| Crystal | Space group | System | Method | Remark | Result |
|---|---|---|---|---|---|
| Al3SbTe6 (001) | No. 11 | from the bulk band edges | ML-HSE06 | - | EA 4.1 eV |
| Ac6AsP5 | No. 12 | - | ML-r²SCAN+rVV10 shifted to the HSE06 gap | - | direct optical absorption coefficient α at λ = 589 nm 24 per μm |
| La2TbHO | No. 119 | - | ML-r²SCAN | - | ε2 at 0.5 eV excluding the intraband (Drude) term 52 |
| Mg3Zn9As8 | No. 24 | - | ML-r²SCAN+rVV10 shifted to the HSE06 gap | - | RI at 589 nm 4.2 |
| TeO3 | No. 62 | - | ML-r²SCAN+rVV10 shifted to the HSE06 gap | - | Vd 19 |
| Mo3S4Se2 | No. 156 | - | ML-r²SCAN+rVV10 shifted to the HSE06 gap | - | refractive index n in the crystallographic c direction at λ = 589 nm 3.3 |
| CaLi2Zn | No. 225 | - | ML-r²SCAN | - | plasmonic figure of merit −ε′/ε″ at 633 nm 3.8 |
| KC3O4N3 | No. 5 | - | ML-r²SCAN | - | predicted lowest direct bandgap 1.1 eV |
| ScZrTaO6 | P42nm | - | ML-r²SCAN | - | largest shear piezoelectric modulus d 1.1 pC/N |
| Nb2Ir2GaSb | No. 122 | Te substituting for Sb, at the chemical potential limit most favorable to the defect | ML-r²SCAN with HSE06 band edges | further charges may be stable | E_form at the VBM (q = +1) -0.3 eV |
| MnV4O12 | P1 | - | ML-r²SCAN+U shifted to the HSE06 gap | - | static refractive index n(0) 2.3 |
| Sr2Ca3MgTe6 | C2/m | - | ML-r²SCAN+rVV10 | - | F_vib including zero-point energy at 1000 K -485 meV atom⁻¹ |
| BeSbAs | No. 156 | - | ML-r²SCAN+rVV10 | - | bulk-to-shear modulus ratio 1.7 |
| SrHf(PO4)2 | C2/m | (11-2) surface | ML-r²SCAN | - | occupied surface-state energy relative to the VBM 0.7 eV |
| Y8Pd2Ag | No. 12 | - | ML-r²SCAN | - | g(EF) 0.9 per eV per atom |
| HfCo2Cu | No. 225 | - | ML-r²SCAN | - | mean imaginary part of the interband dielectric function from 800 to 2500 nm 40 |